At the ML-HSE06 hybrid DFT level, ZnCr2O6 (space group C2/m) shows a predicted band gap of 2.6 eV. According to ML-PBE0, BZn₂Hf₂F₁₅ (space group C222) has a predicted band gap of 9.2 eV.